ML estimates for real and hypothetical materials.

Q: What does ML-r2SCAN+rVV10 give for rhombohedral MgB<sub>9</sub>N(0001) deposited on cubic V<sub>3</sub>Ge(100) (remark: this method failed a lab check)?
A: The work of separation is 4.14 J/m².

Task: estimate the ML-r2SCAN+rVV10 result for Cs<sub>3</sub>CeY<sub>2</sub>Te<sub>6</sub> (C2/m, monoclinic).
Answer: predicted band gap 0.96 eV

Task: estimate the ML model of a dielectric-dependent hybrid + spin-orbit coupling result for a SrTiO<sub>3</sub>/K<sub>0.5</sub>Na<sub>0.5</sub>NbO<sub>3</sub> heterostructure, strained to K<sub>0.5</sub>Ag<sub>0.5</sub>SbO<sub>3</sub> (001) (remark: this method failed a lab check).
Answer: hole barrier from the first layer into the second 0.21 eV

Task: estimate the ML-r2SCAN with HSE06's shift result for amorphous Ga<sub>0.5</sub>Sn<sub>0.18</sub>Ge<sub>0.18</sub>W<sub>0.14</sub>O<sub>x</sub> (remark: a learned potential made the glass; this method failed a lab check).
Answer: predicted Tauc gap 3.89 eV

Task: estimate the ML-r²SCAN result for amorphous Ni–Al–Si–B (46 at.% Ni, 24 at.% Al, 14 at.% Si and 16 at.% B) (remark: a learned potential made the glass).
Answer: formation energy -0.34 eV/atom

Q: What does ML-r²SCAN give for Zn3Ir on amorphous Al2O3 (remark: a learned potential made the glass; this method failed a lab check)?
A: The effective work function is 3.79 eV.

Q: What does ML-r²SCAN give for Na3CaZrNb3Mo4O24 (P2)?
A: The electronic permittivity is 4.46.

Q: What does ML-HSE give for RbLiMoCl6 (C2)?
A: The predicted band gap is 1.61 eV.

Q: What does ML-r²SCAN give for a neutral S monovacancy in KTbS<sub>2</sub> (R-3m, rhombohedral) (S-rich)?
A: The formation energy is 5.21 eV.

Q: What does ML-r2SCAN+rVV10 give for the (120) surface of IrTaNbO<sub>7</sub> (Pna2<sub>1</sub>, orthorhombic)?
A: The work function is 6.23 eV.

Task: estimate the ML-r²SCAN result for magnesium fluorotitanate (R3m, rhombohedral).
Answer: electron effective mass 26.2 electron masses

Task: estimate the ML-r²SCAN result for the a-HfO<sub>2</sub>–crystalline Nb<sub>3</sub>ScC<sub>4</sub> interface (remark: a learned potential made the glass).
Answer: unrelaxed work of separation 1.90 J/m²

Q: What does ML-r2SCAN, from the Fermi surface give for Ba<sub>6</sub>Mg<sub>5</sub>Sn<sub>2</sub>Bi<sub>2</sub>O<sub>11</sub> (Fmmm, orthorhombic)?
A: The mean plasma frequency is 1.58 eV.

Q: What does ML-r2SCAN+rVV10 with HSE06 band edges give for Os(0001) on Sb2O3(100) (valentinite structure)?
A: The electron barrier is 1.35 eV.

Q: What does ML-r²SCAN give for the (102) surface of V5Ru4Rh (P4/mmm)?
A: The work function is 4.37 eV.

Task: estimate the ML-r²SCAN result for Hf6Sc2Ti2FeSn4 (I41md).
Answer: predicted band gap 0.00 eV

Q: What does ML-r2SCAN+rVV10 give for CsCuSiS<sub>3</sub> (P2<sub>1</sub>/c, monoclinic)?
A: The mean lattice thermal conductivity with one isotope of each element at 300 K by the Boltzmann equation in r2SCAN is 0.72 W/(m K).

Task: estimate the ML-r²SCAN result for the (101) surface of ZrMo<sub>2</sub>Ca<sub>4</sub> (I4/mmm, tetragonal).
Answer: adsorption energy of O by r2SCAN -3.15 eV

Task: estimate the ML-r2SCAN with HSE06 band edges result for V on Ti's site in HfTiO4 (Cmmm) (remark: further charges may be stable).
Answer: transition level above valence band (0/-1) 2.60 eV

Q: What does ML-r²SCAN give for MgSb<sub>2</sub> (P6<sub>3</sub>/mmc, hexagonal)?
A: The bulk modulus is 42.2 GPa.

Task: estimate the ML-r2SCANh result for monoclinic double perovskite Sr<sub>2</sub>DyTaO<sub>6</sub>.
Answer: electronic permittivity 3.91

Task: estimate the ML-r²SCAN result for Mg3Pt2 (P42/mnm).
Answer: shear modulus 39.3 GPa

Task: estimate the ML-HSE result for BaNd2Ir2H12Te (I-4m2) (remark: 4f levels left out).
Answer: predicted band gap 2.68 eV

Task: estimate the ML-r2SCAN+rVV10 result for SrUI<sub>6</sub> (Cc, monoclinic).
Answer: electron effective mass 14.0 electron masses